Estimates, from a fitted model

Columns: ML-estimated lattice component of the thermal conductivity [W/(m K)]; ML-estimated highest Raman-active frequency [wavenumbers]; ML-estimated enthalpy of formation [eV/atom]; ML-estimated volume per atom [Å³]
FeZrO6 is 3.23 958 -1.90 15.1
Cd3Cu2As10 is 2.06 263 -0.08 22
CdBe2As2 is 4.17 478 -0.22 16.8
Gd0.91Pd4Al2.394Au9.576 is 1.00 261 -0.44 16.7
Mg3Si0.16As0.84 is 2.11 296 -0.41 22
Ag1.99Te0.99O0.01 is 0.239 172 -0.12 23
Sc6FeHg2 is 3.94 247 -0.36 21
SmRhGa is 2.99 216 -0.83 19.5
Ba0.94Pb0.06Ga4Se7 is 1.16 291 -1.03 26
Si0.96Ge0.04Os is 9.9 479 -0.41 13.3
Bi2YbZn2 is 2.15 165 -0.41 27
Cu2In0.15Ge0.85Se3 is 1.94 281 -0.32 22
ZnSiSb2 is 11.3 354 -0.06 27
CoAl2Te is 5.5 389 -0.40 18.2
ZrCuSn is 5.2 224 -0.48 18.6
Cu3SiP7 is 5.6 535 -0.22 17.0